Machine-learning estimates, not calculations

{"formula": "R-3m KTbS2(0001) with a P6_3/mcm Y5Si3(0001) overlayer", "xc": "ML-predicted r²SCAN+rVV10", "remark": "this method failed a lab check: work of separation", "work of separation per unit area [J m⁻²]": 0.92}